Approximate values: calculated results with some random noise added.

Note that the approximate DFT-HSE06 Eb (energy cost of separating the pair) for neutral pair from neutral constituents for the Mg(C)–Be(C) pair in diamond (carbon) is about 6.45 eV.
Property: Eb (energy cost of separating the pair) for neutral pair from neutral constituents; system: Sr on Hf's site next to Y on Hf's site in HfZrO4 (Pc, an ordered alloy); approximate DFT-HSE06 value: about 0.27 eV.
Result for Ge on Ga's site next to Mg on Ga's site in wurtzite GaN (P63mc), approximate DFT-HSE06 level, Eb (energy cost of separating the pair) for neutral pair from neutral constituents: 3.7 eV.
The table lists the approximate DFT-HSE06 Eb (energy cost of separating the pair) for neutral pair from neutral constituents for the F(O)–C(O) pair in monoclinic zirconium dioxide as about 2.32 eV.
As for the N(As)–As(Ga) pair in GaAs (gallium(III) arsenide), the Eb (energy cost of separating the pair) for neutral pair from neutral constituents with approximate DFT-HSE06 comes out at about 0.9 eV.
For the O(i)–O(i) pair in bixbyite yttria, the Eb (energy cost of separating the pair) for neutral pair from neutral constituents expected from approximate DFT-HSE06 is 0.0 eV.
Checked the approximate DFT-HSE06 Eb (energy cost of separating the pair) for neutral pair from neutral constituents for the N(Se)–N(Se) pair in 2H-tungsten diselenide (P6_3/mmc) and got 0.1 eV.
The Eb (energy cost of separating the pair) for neutral pair from neutral constituents for the V(Si)–P(Ge) pair in zinc-blende SiGe (ordered mixed crystal), according to approximate DFT-HSE06, is 1.75 eV.
Within the approximate DFT-HSE06 approximation, the Eb (energy cost of separating the pair) for neutral pair from neutral constituents for the O(N)–O(N) pair in h-boron nitride (P6_3/mmc) takes the value 2.1 eV.
For Sn on Hf's site next to Ta on Hf's site in monoclinic HfO2 (P21/c), the approximate DFT-HSE06 Eb (energy cost of separating the pair) for neutral pair from neutral constituents is about -0.20 eV.
Approximate DFT-HSE06 | the S(O)–S(O) pair in low quartz (silicon dioxide) | Eb (energy cost of separating the pair) for neutral pair from neutral constituents | about 0.4 eV
